Neural-network predictions for known or invented materials (not simulated directly)

Calculations on tetragonal V2TiSi2 (I-4c2) with ML-r²SCAN yield a density of 4.9 g/cm³.